Machine-learning estimates for known or invented materials.

Crystal  Space group  Method  DOS at E$_F$ [per eV per atom]
orthorhombic intermetallic Co$_3$W  #47  ML-DFT-r2SCAN  0.69
triclinic Li$_3$Y$_{12}$AlZn$_9$Au  #1  ML-DFT-r2SCAN  0.71
Bi5Sb2As2Ru2Au2  P1  ML-r2SCAN+rVV10  0.337
Mg2Ga4Zn  I4/mmm  ML-DFT-r2SCAN  0.230